interface of In<sub>0.5</sub>Al<sub>0.5</sub>As<sub>0.9375</sub>P<sub>0.0625</sub> with In<sub>x</sub>Al<sub>1−x</sub>P (x = 0.1875), coherently strained to (001)-oriented InP / ML-HSE06+SOC (remark: this method failed a lab check) / VBM of In<sub>0.5</sub>Al<sub>0.5</sub>As<sub>0.9375</sub>P<sub>0.0625</sub> relative to In<sub>0.1875</sub>Al<sub>0.8125</sub>P 0.27 eV
In0.5Ga0.5As/AlAs0.625P0.375 on GaAs(001) / ML-HSE06+SOC (remark: this method failed a lab check) / VBM of In<sub>0.5</sub>Ga<sub>0.5</sub>As relative to AlAs<sub>0.625</sub>P<sub>0.375</sub> 0.87 eV
interface of Si<sub>1−x</sub>Ge<sub>x</sub> (x = 0.3125) with In<sub>x</sub>Ga<sub>1−x</sub>As (x = 0.625), coherently strained to (001)-oriented GaAs / ML-HSE06+SOC (remark: this method failed a lab check) / VBM of Si<sub>0.6875</sub>Ge<sub>0.3125</sub> relative to In<sub>0.625</sub>Ga<sub>0.375</sub>As -0.14 eV
interface of Hg<sub>0.5</sub>Zn<sub>0.5</sub>S<sub>0.3125</sub>Se<sub>0.6875</sub> with InAs<sub>1−x</sub>P<sub>x</sub> (x = 0.125), coherently strained to (110)-oriented InP / ML-HSE06+SOC (remark: this method failed a lab check) / VBM of Hg<sub>0.5</sub>Zn<sub>0.5</sub>S<sub>0.3125</sub>Se<sub>0.6875</sub> relative to InAs<sub>0.875</sub>P<sub>0.125</sub> -0.71 eV
interface of In<sub>x</sub>Al<sub>1−x</sub>As (x = 0.5) with In<sub>x</sub>Al<sub>1−x</sub>P (x = 0.6875), coherently strained to (001)-oriented InAs / ML-HSE06+SOC (remark: this method failed a lab check) / VBM of In<sub>0.5</sub>Al<sub>0.5</sub>As relative to In<sub>0.6875</sub>Al<sub>0.3125</sub>P 0.16 eV
interface of In<sub>x</sub>Ga<sub>1−x</sub>As (x = 0.75) with AlAs, coherently strained to (001)-oriented In<sub>0.25</sub>Ga<sub>0.75</sub>As / ML-HSE06+SOC (remark: this method failed a lab check) / VBM of In<sub>0.75</sub>Ga<sub>0.25</sub>As relative to AlAs 0.66 eV
interface of In<sub>x</sub>Ga<sub>1−x</sub>As (x = 0.1875) with Al<sub>x</sub>Ga<sub>1−x</sub>As (x = 0.5625), coherently strained to (001)-oriented In<sub>0.5</sub>Al<sub>0.5</sub>P / ML-HSE06+SOC (remark: this method failed a lab check) / VBM of In<sub>0.1875</sub>Ga<sub>0.8125</sub>As relative to Al<sub>0.5625</sub>Ga<sub>0.4375</sub>As 0.38 eV
Al0.75Ga0.25As0.5625P0.4375/In0.25Al0.75P on Al0.8125Ga0.1875P(001) / ML-HSE06+SOC (remark: this method failed a lab check) / VBM of Al<sub>0.75</sub>Ga<sub>0.25</sub>As<sub>0.5625</sub>P<sub>0.4375</sub> relative to In<sub>0.25</sub>Al<sub>0.75</sub>P 0.32 eV
InAs0.3125P0.6875/In0.625Al0.375As on Al0.875Ga0.125Sb(110) / ML-HSE06+SOC (remark: this method failed a lab check) / VBM of InAs<sub>0.3125</sub>P<sub>0.6875</sub> relative to In<sub>0.625</sub>Al<sub>0.375</sub>As -0.08 eV
interface of Si<sub>1−x</sub>Ge<sub>x</sub> (x = 0.6875) with Si<sub>1−x</sub>Ge<sub>x</sub> (x = 0.9375), coherently strained to (001)-oriented GaAs / ML-HSE06+SOC (remark: this method failed a lab check) / VBM of Si<sub>0.3125</sub>Ge<sub>0.6875</sub> relative to Si<sub>0.0625</sub>Ge<sub>0.9375</sub> -0.19 eV
GaP/In0.375Al0.625N on GaN(10−10) / ML-HSE06+SOC (remark: this method failed a lab check) / VBM of GaP relative to In<sub>0.375</sub>Al<sub>0.625</sub>N 0.61 eV
interface of Al<sub>x</sub>Ga<sub>1−x</sub>Sb (x = 0.5625) with In<sub>0.875</sub>Al<sub>0.125</sub>As<sub>0.5</sub>P<sub>0.5</sub>, coherently strained to (001)-oriented InP / ML-HSE06+SOC (remark: this method failed a lab check) / VBM of Al<sub>0.5625</sub>Ga<sub>0.4375</sub>Sb relative to In<sub>0.875</sub>Al<sub>0.125</sub>As<sub>0.5</sub>P<sub>0.5</sub> 0.88 eV